These notes report only estimates from a machine-learned model of what the named methods would give, not calculations or measurements. Some random noise has been added.

At the ML-estimated HSE06 level, the E$_b$ (energy cost of separating the pair) for neutral pair from neutral constituents for interstitial F next to interstitial Ta in zinc-blende SiGe (F-43m, an ordered alloy) is about 1.5 eV.
What does ML-estimated HSE06 give for the binding energy (positive if they attract) (between neutral defects) of the complex formed by a germanium atom occupying an indium lattice site and a lanthanum atom occupying an indium lattice site in ZnGaInO4 (P2/m, ordered mixed crystal)? 0.8 eV.
In the ML-estimated HSE06 description of a pair made of P incorporated on the O sublattice and Na incorporated on the N sublattice (P<sub>O</sub>–Na<sub>N</sub>) in sinoite (Si<sub>2</sub>N<sub>2</sub>O), the binding energy E<sub>b</sub> for neutral defects (positive means attraction) is 1.8 eV.
For a pair made of the Fe interstitial and the Cr interstitial (Feᵢ–Crᵢ) in wurtzite zinc oxide (#186), ML-estimated HSE06 gives the binding energy (positive if they attract) (between neutral defects) as about 1.7 eV.
For a nearest-neighbor Cl$_\text{N}$–Nb$_\text{B}$ pair in cubic BN (F$\bar{4}$3m), ML-estimated HSE06 gives the complex binding energy (isolated defects minus complex) for neutral defects as 0.1 eV.
Q: What is the ML-estimated HSE06 E_b for neutral pair from neutral constituents (positive means attraction) for Taᵢ–As_Si in zinc-blende Si₀.₅Ge₀.₅ (atomically ordered alloy)? A: about 0.4 eV.
In ML-estimated r2SCAN, the bulk-to-interface segregation energy associated with substitutional C at the interface that Si(001) forms with alpha-FeSi₂ (remark: an idealized interface) is 0.89 eV.
The binding energy (positive if they attract) (between neutral defects) for H_Si–Mn_Si in zinc blende Si₀.₅Ge₀.₅ (an ordered alloy), according to ML-estimated HSE06, is about 0.5 eV.
For Co on Si's site next to P on Si's site in diamond cubic Si (Fd-3m), the binding energy of the complex (> 0 is attractive) for neutral pair from neutral constituents expected from ML-estimated HSE06 is about 2.10 eV.
ML-estimated r2SCAN | an extra Ta atom between lattice sites at the plane of contact between MgY (relaxed from COD 1539461) and SiGe(001) (remark: an idealized interface) | interface segregation energy (lowest-energy interface site minus semiconductor bulk site) | -1.4 eV
The ML-estimated HSE06 number for the association energy (energy released on pairing, with all species neutral) of Hf occupying one Mo site paired with the W adatom at nearest-neighbour distance in 1L-MoSe₂ is 1.69 eV.
Next is the Al(111)/AlF₃(011̄2) (rhombohedral trifluoride type) boundary decorated with B at a dose of 4.9e14 cm^-2 (remark: this method failed a lab check: a work of adhesion's change between two substrates), where ML-estimated r2SCAN+rVV10 puts the work of separation (relaxed, with the impurity staying on whichever surface gives the lower energy) at 0.7 J/m².
In the case of an interface holding 2.5e14 atoms/cm² of F between Cu₃Au(111) and IrO₂(110) (rutile type) (remark: this method has passed no lab check, and failed one on pairs that react), the work of separation from ML-estimated r2SCAN+rVV10 is 1.8 J/m².
The separation energy per unit area (after relaxation, impurity kept on the side that minimizes the energy) obtained with ML-estimated r2SCAN+rVV10 for the interface between Co(0001) and LiF(001) (rock salt type) containing Cl at an areal density of 9.5 nm^-2 (remark: this method failed a lab check: a work of adhesion's change between two substrates) is 0.3 J/m².
The value we adopt for the ML-estimated r2SCAN+rVV10 relaxed interfacial work of separation of the interface between Ni(001) and TaN(001) (rock salt structure) containing P at 10.4 atoms per nm² (remark: this method has passed no lab check, and failed one on pairs that react) is 2.1 J/m².
